ML-r²SCAN predicts that the Ba-Y-Ga compound BaY₁₄Ga (space group #38) has an interconnect figure of merit ρλ of 58 ×10⁻¹⁶ Ω m².
ML-r²SCAN+rVV10 predicts that PbIrBr₆ (lead iridium bromide) (space group #12) has an interconnect figure of merit ρλ of 71 ×10⁻¹⁶ Ω m².
ML-r²SCAN predicts that BaFeMg2Si (space group I4mm) has an interconnect figure of merit ρλ of 53 ×10⁻¹⁶ Ω m².
ML-r²SCAN predicts that Nb₃NiBiIr₅Pt₂ (space group #119) has an interconnect figure of merit ρλ of 21 ×10⁻¹⁶ Ω m².